Rough figures, taken from calculations and perturbed at random

compound	symmetry	case	functional	remark	result
hexagonal La2O3	P-3m1	F_O-V_O complex	approximate HSE06	-	reaction energy gain for F_O(+1) + v_O(+2) → F_O–v_O(+3) -0.55 eV
silicon	-	P-on-Si substitution and a single C atom replacing Si on neighbouring sites	approximate HSE06	-	binding energy, neutral complex from neutral partners 0.08 eV
4H-SiC	-	Si_C-F_i pair	approximate HSE06	-	binding energy of the complex formed via Si_C(+1) + F_i(+1) + h⁺ → Si_C–F_i(+3) 2.6 eV
germanium	-	B atom occupying a Ge site paired with C at a Ge site	approximate HSE06	-	equilibrium binding energy at mid-gap -0.37 eV
C-type Sc2O3	-	F on O's site next to Zr on Sc's site	approximate HSE06	-	binding energy (positive if they attract) (F_O(-1) + Zr_Sc(-1) → F_O–Zr_Sc(-2)) -0.17 eV
InGaZnO4	P2/m	hafnium atom occupying an indium site beside hafnium at an indium site, an ordered alloy	approximate HSE06	-	binding energy when E_F lies at mid-gap -0.32 eV
wurtzite AlN	-	C on N's site next to Ga on Al's site	approximate HSE06	-	binding energy (positive if they attract) (C_N(-1) + Ga_Al(0) → C_N–Ga_Al(-1)) 0.31 eV
β-Si3N4	-	single Ti atom replacing Si adjacent to a single Ge atom replacing Si	approximate HSE06	-	Fermi-level-dependent binding energy at mid-gap -0.56 eV
β-Ga2O3	C2/m	C_O substitutional defect adjacent to Mg substituting for Ga	approximate HSE06	the host may rearrange around C_O–Mg_Ga(+3)	association energy for C_O(+4) + Mg_Ga(-1) → C_O–Mg_Ga(+3) 0.84 eV
2H-WSe2	P63/mmc	complex of a Nb_W substitution and O at a Se site	approximate HSE06	-	binding energy (positive if they attract) (Nb_W(-1) + O_Se(0) + h⁺ → Nb_W–O_Se(0)) 0.43 eV
monoclinic ZrO2	-	Ti on Zr's site next to interstitial F	approximate HSE06	the host may rearrange around Ti_Zr–F_i(0); Ti_Zr–F_i can rearrange into a lower defect; the host may rearrange around F_i(0); F_i can rearrange into a lower defect	association energy for Ti_Zr(0) + F_i(0) → Ti_Zr–F_i(0) 0.38 eV
Hf0.5Zr0.5O2 in hafnia's polar orthorhombic form, with Hf and Zr in alternate (001) planes	-	nearest-neighbor pair of yttrium at a hafnium site and aluminum on the hafnium site	approximate HSE06	the host may rearrange around Al_Hf–Y_Hf(0); the host may rearrange around Al_Hf(+1); the host may rearrange around Y_Hf(+1)	binding energy evaluated at the host's own trapped hole's level 0.79 eV